- hexagonal Cu2Ni3La in P6/mmm, No. 191: ML-DFT-r2SCAN ε_2 at 633 nm 21.6
- trigonal Co7Zr6Pm7SiN14 in P31m, No. 157: ML-DFT-r2SCAN ε_2 at 633 nm 12.3
- tetragonal Ir9WTe2 in P4/mmm, No. 123: ML-DFT-r2SCAN ε_2 at 633 nm 34.2
- orthorhombic Sn4AuIrNb2 in Amm2, No. 38: ML-DFT-r2SCAN ε_2 at 633 nm 23.0
- Ba4GaOs4O in P63/mmc: ML-DFT-r2SCAN ε_2 at 633 nm 14.3
- tetragonal ReCo4Nb4Ta6Hf in I-4m2, No. 119: ML-DFT-r2SCAN ε_2 at 633 nm 30.4
- monoclinic Au5Pd5LaSr in Pm, No. 6: ML-DFT-r2SCAN ε_2 at 633 nm 17.4
- SrCuNiTe13Rh in C2/m: ML-DFT-r2SCAN ε_2 at 633 nm 23.8
- orthorhombic Zn3Cu3Cr2 in Pmmm, No. 47: ML-DFT-r2SCAN ε_2 at 633 nm 18.7
- Ca2Au6Ga in P-3m1: ML-DFT-r2SCAN ε_2 at 633 nm 15.9
- Au5In2Bi in Immm: ML-DFT-r2SCAN ε_2 at 633 nm 19.4
- Ru3PdAu4 in Cm: ML-DFT-r2SCAN ε_2 at 633 nm 31.2
- orthorhombic Zn2AgBa2 in Amm2, No. 38: ML-DFT-r2SCAN ε_2 at 633 nm 9.2
- Yb2Ir3Ge5 in Ibam: ML-DFT-r2SCAN ε_2 at 633 nm 13.5
- Co2Ba in Fd-3m: ML-DFT-r2SCAN ε_2 at 633 nm 18.9
- Fe2Co5Al in P4/mmm: ML-DFT-r2SCAN ε_2 at 633 nm 20.2